Estimates, from a fitted model

# ML-estimated refractive index; ML-estimated thermal conductivity κ [W/(m K)]
Nd$_3$S$_{12}$Ga$_5$, 2.5 1.5
CdH$_4$Nb$_2$O$_{10}$Sr$_2$, 2.0 1.0
Al2Si4Cu3O14, 1.8 5.0
SrH$_{22}$SeO$_{15}$, 1.5 1.3
CuK$_2$Br$_4$H$_4$O$_2$, 1.7 1.0
Sn$_2$CrRb$_4$Cl$_{15}$, 1.7 0.64
In$_2$CF$_2$, 2.4 2.5
Cu$_2$Rb$_2$GeS$_3$O$_{14}$, 1.6 2.0
ScI3, 2.3 1.2
Sr(BrO3)2, 1.7 1.6
AlCrI$_2$F$_{12}$, 1.5 1.1
Ti4Li1.4Rb0.6O9, 2.1 2.5
Nb$_2$Sr$_3$MnO$_9$, 2.1 2.0
PbTa$_3$Cl$_{17}$, 2.0 0.66
BaI$_2$O$_4$, 1.9 1.3
lithium tetrafluoronickelate(II), 1.4 3.6